amorphous Sb37S45Si18 | ML-r2SCAN+rVV10 (remark: a learned potential made the glass) | Young's modulus of elasticity 19.6 GPa
SrGe/4H-SiC(0001) Schottky contact | ML-r2SCAN with HSE06 band edges (remark: this method failed a lab check) | Schottky barrier to the conduction band 0.73 eV
Rh2NiTc2ZnSc2 [Imm2] | ML-DFT (r2SCAN) | estimated bandgap energy 0.00 eV
ordered LuI0.5Br2.5 [R3m] | ML-DFT (r2SCAN) | electron effective mass 1.23 m_0
amorphous Ta0.71Al0.29O2.21 | ML-r2SCAN+rVV10 (remark: a learned potential made the glass) | Young's modulus of elasticity 96 GPa
CuCs2F4 [Cmce] | ML-r2SCAN and HSE06 | high-frequency dielectric constant 2.33
AuK3Se2 [R-3c] | ML-r2SCAN+rVV10 (remark: without LO-TO splitting) | highest-frequency Γ mode without LO–TO splitting 240 1/cm
Al2ZnMgSiTe3 [P21] | ML-hybrid DFT (HSE06) | formation enthalpy -0.48 eV per atom